bilayer TiSe2
functional: ML-r²SCAN+rVV10
remark: this method failed a lab check
work of separation: 0.329 J/m²

bilayer of AcAgP2Se6
functional: ML-r²SCAN+rVV10
remark: this method failed a lab check
work of separation: 0.264 J/m²

bilayer of Sc2Se2O9
functional: ML-r²SCAN+rVV10
remark: this method failed a lab check
work of separation: 0.363 J/m²

bilayer Nb2PtSe6
functional: ML-r²SCAN+rVV10
remark: this method failed a lab check
work of separation: 0.354 J/m²

bilayer of AgCSO3F3
functional: ML-r²SCAN+rVV10
remark: this method failed a lab check
work of separation: 0.147 J/m²

bilayer of VTeS
functional: ML-r²SCAN+rVV10
remark: this method failed a lab check
work of separation: 0.358 J/m²

bilayer of TlGeTe3
functional: ML-r²SCAN+rVV10
remark: this method failed a lab check
work of separation: 0.318 J/m²

bilayer of NbRuSe4
functional: ML-r²SCAN+rVV10
remark: this method failed a lab check
work of separation: 0.371 J/m²

bilayer of Pt2TlS3
functional: ML-r²SCAN+rVV10
remark: this method failed a lab check
work of separation: 0.486 J/m²

bilayer of Sb4Te3Se3
functional: ML-r²SCAN+rVV10
remark: this method failed a lab check
work of separation: 0.310 J/m²

bilayer of TiSiTe
functional: ML-r²SCAN+rVV10
remark: this method failed a lab check
work of separation: 0.459 J/m²

bilayer LiPH2O2
functional: ML-r²SCAN+rVV10
remark: this method failed a lab check
work of separation: 0.153 J/m²